Estimates, from a fitted model

For each compound: ML-estimated band gap [eV]; ML-estimated volume per atom [Å³]; ML-estimated thermal conductivity k [W m⁻¹ K⁻¹]
CsAuBr2.85Cl0.15 is 1.5, 35, 0.50
Ge4TeS3 is 1.0, 23, 0.89
Cd2GeS4 is 2.7, 23, 1.84
Ta₂SnS₆ is 1.0, 21, 2.28
Bi₁₀Se₁₄S is 0.51, 28, 0.76
CsTb₉Cd₄S₁₈ is 2.4, 26, 1.80
Mg₃Ca₄As₂ is 1.2, 26, 14.2
Ag3Al3Cd2Te8 is 1.9, 31, 0.84
CuSrSi₄O₆S₄ is 2.9, 17.8, 1.99
Cd3BCNCl2 (Pnma) is 2.7, 19.7, 1.81
Br3Rh is 1.5, 26, 1.96
HgIF is 2.7, 26, 0.63
PbHg₂Tl₂Br₈ is 2.9, 32, 0.238
Er₀.₈Y₀.₂MnO₃ is 1.4, 11.6, 2.37
Zr₀.₉₁Sc₀.₀₉O₁.₉₀₀₉ is 5.4, 11.5, 3.74
Ir2Sn2.7Ge0.3Se3 is 0.53, 22, 6.0
RbBr₃ is 2.4, 35, 0.451
InP2Na5O7 is 4.6, 13.1, 1.76
Ga₂HgTe₄ is 1.3, 31, 1.26
CuCrS₄ is 0.75, 16.9, 2.60
Ag₂MnGeS₄ is 2.3, 22, 0.64
Ba₀.₂Sr₀.₈ZnSO is 3.6, 18.8, 1.74
Al₀.₅₃Ga₀.₄₇As is 2.1, 23, 17.5
Tl₅NaTe₃ (P4₂/mnm) is 0.63, 32, 0.404